{"compound": "CdScS2F (100)", "space_group": "P4/nmm", "system": "from the bulk band edges", "method": "ML-HSE06", "IP [eV]": 6.43}
{"compound": "HgCd3Se4", "space_group": "P-4m2", "system": "(001) surface, from the bulk band edges", "method": "ML-HSE06", "IP [eV]": 5.92}
{"compound": "Sc3CuSnS7 (11-20)", "space_group": "P63", "system": "from the bulk band edges", "method": "ML-r2SCAN", "IP [eV]": 5.55}
{"compound": "Ba2Y2S5 (110)", "space_group": "Pbam", "system": "from the bulk band edges", "method": "ML-HSE06", "IP [eV]": 5.10}
{"compound": "GeSiS3 (110)", "space_group": "P21/c", "system": "from the bulk band edges", "method": "ML-HSE06", "IP [eV]": 6.27}
{"compound": "Cu6YRh(BO3)6 (10-11)", "space_group": "R-3", "system": "from the bulk band edges", "method": "ML-r2SCAN", "IP [eV]": 6.10}
{"compound": "Ba3Y2O6", "space_group": "I4/mmm", "system": "(001) surface, from the bulk band edges", "method": "ML-HSE06", "IP [eV]": 5.05}
{"compound": "Rb2MnS2 (110)", "space_group": "Ibam", "system": "from the bulk band edges", "method": "ML-r²SCAN+rVV10", "IP [eV]": 2.29}
{"compound": "MnCN2", "space_group": "R-3m", "system": "(0001) surface, from the bulk band edges", "method": "ML-HSE06", "IP [eV]": 5.57}
{"compound": "FrIn5S8", "space_group": "C2/m", "system": "(001) surface, from the bulk band edges", "method": "ML-r²SCAN+rVV10", "IP [eV]": 5.18}
{"compound": "KCu(SO4)F", "space_group": "C2/c", "system": "(110) surface, from the bulk band edges", "method": "ML-HSE06", "IP [eV]": 8.08}
{"compound": "MgCdZnO3 (110)", "space_group": "Cmc21", "system": "from the bulk band edges", "method": "ML-r2SCAN", "IP [eV]": 5.99}
{"compound": "CdZnMo2O8", "space_group": "P-3m1", "system": "(01-12) surface, from the bulk band edges", "method": "ML-r2SCAN", "IP [eV]": 8.40}
{"compound": "Mn2GeO4 (111)", "space_group": "Ama2", "system": "from the bulk band edges", "method": "ML-HSE06", "IP [eV]": 5.89}
{"compound": "Y2Po3 (111)", "space_group": "C2/m", "system": "from the bulk band edges", "method": "ML-HSE06", "IP [eV]": 4.91}
{"compound": "ZnTiN2 (100)", "space_group": "P-4m2", "system": "from the bulk band edges", "method": "ML-r2SCAN", "IP [eV]": 4.51}
{"compound": "InSb(V2O7)2 (1110)", "space_group": "I-4m2", "system": "from the bulk band edges", "method": "ML-r2SCAN", "IP [eV]": 8.89}
{"compound": "Mg6Ti2O9", "space_group": "C2/m", "system": "(021) surface, from the bulk band edges", "method": "ML-HSE06", "IP [eV]": 3.19}
{"compound": "Sr2GeO3 (010)", "space_group": "Pbca", "system": "from the bulk band edges", "method": "ML-r2SCAN", "IP [eV]": 3.47}
{"compound": "SrCa2As2O8", "space_group": "R-3", "system": "(0001) surface, from the bulk band edges", "method": "ML-r2SCAN", "IP [eV]": 5.43}
{"compound": "HgFe2O(BO3)2 (10-14)", "space_group": "R32", "system": "from the bulk band edges", "method": "ML-HSE06", "IP [eV]": 8.19}
{"compound": "CaMg(O2)2 (111)", "space_group": "P21/c", "system": "from the bulk band edges", "method": "ML-r2SCAN", "IP [eV]": 5.06}
{"compound": "Ba4CaZr5O15", "space_group": "I-42m", "system": "(102) surface, from the bulk band edges", "method": "ML-HSE06", "IP [eV]": 6.04}
{"compound": "ZnSnS2 (21-30)", "space_group": "P63mc", "system": "from the bulk band edges", "method": "ML-HSE06", "IP [eV]": 5.29}
{"compound": "LiMgAl2TeH7 (110)", "space_group": "Pbcn", "system": "from the bulk band edges", "method": "ML-HSE06", "IP [eV]": 6.57}
{"compound": "AuScS2 (312)", "space_group": "C2/c", "system": "from the bulk band edges", "method": "ML-r²SCAN+rVV10", "IP [eV]": 5.70}
{"compound": "K2AgVS4 (010)", "space_group": "Fddd", "system": "from the bulk band edges", "method": "ML-HSE06", "IP [eV]": 5.90}
{"compound": "KNiF3 (010)", "space_group": "Cmcm", "system": "from the bulk band edges", "method": "ML-HSE06", "IP [eV]": 6.21}
{"compound": "ZnAl2O4 (111)", "space_group": "Fd-3m", "system": "from the bulk band edges", "method": "ML-HSE06", "IP [eV]": 5.46}
{"compound": "ErWO4Br (10-1)", "space_group": "P-1", "system": "from the bulk band edges", "method": "ML-HSE06", "remark": "4f levels left out", "IP [eV]": 7.90}
{"compound": "SrCrCoPO6 (01-15)", "space_group": "R-3", "system": "from the bulk band edges", "method": "ML-r²SCAN+U", "IP [eV]": 6.28}
{"compound": "K2Ru6O13 (001)", "space_group": "C2/m", "system": "from the bulk band edges", "method": "ML-r2SCAN", "IP [eV]": 4.21}